Estimates, from a fitted model

# ML-estimated band gap [electron volts]; ML-estimated volume per atom [Å³]; ML-estimated thermal conductivity [W/mK]
Y₀.₀₁Zn₀.₉₉O: 3.3, 12.11, 28
RbLi₇Si₁.₄Ge₀.₆O₈: 6.4, 10.75, 1.9
Ga1 Ir3 Se8 Sn2: 0.8, 22.3, 2.0
Cl6 Cs2 Ho1 K1: 6.8, 34.1, 0.79
CaBi2F8: 4.7, 14.02, 0.9
K2Mg3Sn2S8: 2.7, 25.5, 1.4
Cu2 Fe1 Ge4 Se4 Te3: 0.73, 24.0, 1.3
Ag₃Te₂Au₀.₉₅Pt₀.₀₅: 0.53, 23.2, 0.30